Estimates, from a fitted model

For each compound: ML-estimated band-gap energy [electron volts]; ML-estimated linear thermal expansion coefficient [10⁻⁶ K⁻¹]
Cd$_2$ZnS$_3$ is 2.72, 5.3
In$_{0.8}$Ni$_{0.2}$TaO$_4$ is 4.18, 5.7
MnZnB$_{14}$ is 1.51, 7.4
LaCu$_{0.32}$Ag$_{0.08}$Te$_2$ is 0.72, 14
Ge$_2$Sb$_2$Te$_2$Se$_{2.88}$S$_{0.12}$ is 0.76, 16
Ga$_{0.95}$In$_{0.05}$S is 2.50, 10
NaDy2VO6 (P21/c) is 3.02, 11
Rb2MgSiS4 is 4.03, 28
GeSm2O4 is 3.50, 9
Rb3Bi1.42Sb0.58Br9 is 2.38, 33
AgSb(PS$_3$)$_2$ is 1.99, 16
Cu1.7Li0.3HgGeS4 is 1.48, 9
Li2SnTe0.8S0.2O6 is 4.18, 15
Sn2.88Ge0.12As2S8 (P213) is 2.02, 16
AgAlBa4Se6 is 2.65, 15
rhombohedral Ga$_4$HgAs$_4$Se (R3m) is 0.96, 6.9